# Neural-network predictions for possibly hypothetical materials (not first-principles results)

ML-r2SCAN with HSE06 band edges run on ordered Sn0.875Ge0.125O2 (space group Immm), N(O) (remark: further charges may be stable) finished: donor level (0/+) above Ev = 0.35 eV